compound; symmetry; functional; conduction-band effective mass [mₑ]
monoclinic VAl₂Li₃O₆; C2/m, no. 12; ML-r2SCAN+U; 11
FrLaSe2; R-3m; ML-r2SCAN+rVV10; 0.6
monoclinic Sb₂OS₂; C2/m, no. 12; ML-HSE06 with spin-orbit coupling where it matters; 0.4
monoclinic Cu₂GaInY₂F₁₂; Cm, no. 8; ML-r2SCAN+U; 1.2
orthorhombic Ag₃Y₃RaGe₂S₁₁; Pmm2, no. 25; ML-r²SCAN; 0.7
paraelectric CsH₂PO₄; -; ML-r²SCAN; 0.5
monoclinic Fe₃Ta₂Ba₆K₄I₅O₁₅; P2/c, no. 13; ML-r2SCAN+U+rVV10; 28
rhombohedral LiTl₉GeBi₃Cl₂₁; R3c, no. 161; ML-r2SCAN+rVV10; 1.2
SrMg2(PO4)2; P-1; ML-r2SCAN+U; 0.5
triclinic B₄H₉N₃S₆; P1, no. 1; ML-r2SCAN+rVV10; 1.6
tetragonal AlBr₃; P4₂/n, no. 86; ML-r2SCAN+U; 0.5
triclinic InRbAs₂O₇; P1̄, no. 2; ML-r²SCAN; 0.4
triclinic C₁₆H₁₆N₂O₁₀Cd; P1, no. 1; ML-r2SCAN+rVV10; 9
tetragonal Co₁₆H₈Bi₂O₁₀; I4₁22, no. 98; ML-r2SCAN+rVV10; 2.4
monoclinic Ge₂CO₆; C2/m, no. 12; ML-r2SCAN+rVV10, without spin-orbit coupling, over all directions; 0.6
orthorhombic SnInAgS₄; Imma, no. 74; ML-r2SCAN+rVV10; 0.18
tetragonal CeLiSe₂O₈; I4̄, no. 82; ML-r2SCAN+U; 12
monoclinic In₂AgAsS₆; C2/c, no. 15; ML-r²SCAN; 0.9
triclinic Ni₃Zn₃B₂I₂O₁₆; P1̄, no. 2; ML-r²SCAN; 0.5
cubic CrTlRb₂F₆; Fm3̄m, no. 225; ML-r2SCAN+U; 4
orthorhombic InSmBa₂Te₅; Cmc2₁, no. 36; ML-r2SCAN+rVV10; 0.26
orthorhombic Sn₂Ba₂SbAsBr₂; P222, no. 16; ML-r2SCAN+rVV10; 0.3
rhombohedral MgRb₃CsBr₆; R3̄c, no. 167; ML-r2SCAN+rVV10; 0.4
monoclinic Pb₄SeSBr₄O₄; C2/m, no. 12; ML-r2SCAN+rVV10; 0.8